compound, symmetry, case, functional, surface energy γ [J/m²]
LaBr2Cl, "P21/m, #11", (010) face, ML-r2SCAN+rVV10, 0.23
Sr2YCu3O6, "P4/mmm, #123", (001) face, ML-r2SCAN, 1.08